Machine-learned estimates follow: all values approximate what the named method would give, and none is a calculation or measurement. Some random noise has been added.

Property: relaxed work of adhesion; system: spinel-type ZnGa2O4(001) coated with Rh(001), with 1.2e15 atoms/cm² of Cl at the boundary (remark: not checked against measurements); ML-estimated r2SCAN value: 0.4 J/m².
Turning to a layer of Ag(111) on a substrate of W2C(101) (ζ-Fe2N structure) with an amount of O equivalent to 0.17 ML sandwiched between them (remark: this method has passed no lab check, and failed one on pairs that react), the ML-estimated r2SCAN+rVV10 film-substrate work of separation (including relaxation, with the impurity remaining on the surface where it is more stable) amounts to 1.58 J/m².
Within ML-estimated r2SCAN+rVV10, the relaxed interfacial work of separation for Sn(100) on B-ended aluminium diboride-type ScB2(11-21) with 2.9 N atoms per square nanometre trapped beneath the film (remark: this method has passed no lab check, and failed one on pairs that react) comes to 1.9 J/m2.
Property: relaxed separation work (lower of the values for leaving the impurity on the film or on the substrate); system: Ag(001) deposited over C at an areal density of 9.2 nm^-2 on Ta2B(101) (CuAl2 structure) (remark: not checked against measurements); ML-estimated r2SCAN value: about 1.2 J/m².
[ML-estimated r2SCAN+rVV10] The work of separation (relaxed, with the impurity staying on whichever surface gives the lower energy) for CuPd(110) deposited over a sheet density of 4.2e14 P atoms per cm² on fluorite-type PbF2(111) (remark: this method failed a lab check: a work of adhesion's change between two substrates) is 0.7 J/m².
When Mo(110) on NbB(010) (CrB structure) with N at 7.2 atoms per nm² between them (remark: not checked against measurements) is treated with ML-estimated r2SCAN, the film-substrate work of separation (including relaxation, with the impurity remaining on the surface where it is more stable) is about 3.2 J/m2.
[ML-estimated r2SCAN+rVV10] The relaxed separation energy per unit area for O-ended delafossite-type PdCoO2(0001) coated with Pt3Sn(111), with F at an areal density of 7.9 nm^-2 at the boundary (remark: this method has passed no lab check, and failed one on pairs that react) is about 0.9 J/m2.
We consider Ni(111) deposited over S at a coverage of 0.13 ML on baddeleyite-type ZrO2(001) (remark: not checked against measurements), for which the ML-estimated r2SCAN relaxed work of adhesion is 0.5 J/m2.
